## MnSn₂O₃ (space group Pnma), Mn_Sn center, growth conditions giving the lowest defect formation energy
ML-r2SCAN with HSE06 band edges results
remark: further charges may be stable
formation energy (E_F = E_g/2): 0.71 eV

## MgMnSnBO6 (space group C2), at 300 K
ML-r2SCAN results
lattice thermal conductivity κ_l in the absence of isotopic disorder: 9.4 W/(m·K)

## Ge₃₇Si₃₂Se₃₁ glass
ML-r2SCAN with HSE06's shift results
remark: a learned potential made the glass; this method failed a lab check
estimated optical band gap E_g from the Tauc plot: 0.95 eV

## CaZn₆Sb₃PO₁₇ (space group P-3m1)
ML-r2SCAN results
CBM effective mass: 0.32 m₀

## Na₃Cd₂PtO₆ (space group C2/m)
ML-r2SCAN results
ΔH_f: -1.28 eV per atom

## 62.4SiO₂-30.1GeO₂-7.5P₂O₅ glass (mol%)
ML-r2SCAN results
remark: a learned potential made the glass
zero-frequency dielectric constant: 4.45

## KYS₄ (111) surface (space group P4/nbm)
ML-r2SCAN+rVV10 results
ionisation energy: 4.31 eV

## MoP–GaSb(100) interface
ML-r2SCAN with HSE06 band edges results
remark: this method failed a lab check
n-type Schottky barrier height: 0.43 eV